Provenance: each value below was estimated by a machine-learned model emulating the named method, and none was calculated or measured. Some random noise has been added.

For Cl at a site normally held by O next to an extra Mn atom between lattice sites in zircon, ZrSiO4 (remark: all defects neutral), ML-HSE06 gives the binding energy as -0.5 eV.
At the ML-HSE06 level, the pair binding energy for the first-neighbour pair formed by substitutional As on the N site and a single Zn atom replacing B in BN (F-43m) (remark: all defects neutral) is 0.38 eV.
The value we adopt for the ML-HSE06 neutral-state binding energy of an interstitial Na atom as a nearest neighbour of the Cl_O substitutional defect in Si2N2O is about -0.22 eV.
The ML-HSE06 value of the binding energy (energy released when two neutral defects form a neutral pair) for the defect formed when a vacancy on the O sublattice captures a single Ti interstitial in polar orthorhombic HfO2 is about 1.0 eV.
Our ML-HSE06 estimate of the binding energy (separated minus paired, all defects neutral) for the nearest-neighbour pair of Te occupying one O site and substitutional N on the O site in hafnon, HfSiO4 is 0.6 eV.
The ML-HSE06 value of the binding energy (cost of moving the two defects far apart, all species neutral) for a single Cl interstitial and a single Al atom replacing Sc side by side in Sc2O3 (Ia-3) is 1.0 eV.
Entry for the Y-on-Zn substitution and B substituting for Zn side by side in ZnO (P63mc): ML-HSE06 association energy (energy released on pairing, with all species neutral) = about 1.05 eV.
Next is B at an interstitial site adjacent to substitutional Fe on the Si site in SiO2 (remark: all defects neutral), where ML-HSE06 puts the pairwise binding energy at 8.27 eV.
In the case of an interstitial Au atom and the N interstitial side by side in AlN, the binding energy (drop in energy from two distant neutral defects to one neutral pair) from ML-HSE06 is about 0.86 eV.
Using ML-HSE06, we find that the defect-defect binding energy for orthorhombic Si2N2O containing the F-on-O substitution and a single S atom replacing O as nearest neighbours (remark: all defects neutral) is 0.07 eV.
Property: neutral-pair binding energy; system: one Mo atom in place of a host Ga atom and a vacancy left by a missing Ga atom in adjacent positions in the zinc-blende GaP lattice; ML-HSE06 value: about 0.62 eV.
Here the pairing energy (isolated neutral defects minus neutral pair, positive if bound) for CaF2 with the C-on-Ca substitution sitting right next to interstitial Ti is given by ML-HSE06 as 4.7 eV.
Evaluating the binding energy (drop in energy from two distant neutral defects to one neutral pair) for Ge on the Al sublattice next to the Bi_Al substitutional defect in AlAs (F-43m) with ML-HSE06 gives 0.21 eV.
For a single Nb interstitial next to Li at an interstitial site in crystalline InGaZnO4, with Ga and Zn ordered in rows, the neutral-state binding energy at the ML-HSE06 level of theory is about 0.0 eV.
The binding energy (energy released when two neutral defects form a neutral pair) that ML-HSE06 assigns to the W interstitial paired with substitutional Ni on the Ge site at nearest-neighbour distance in quartz-type GeO2 is 6.8 eV.
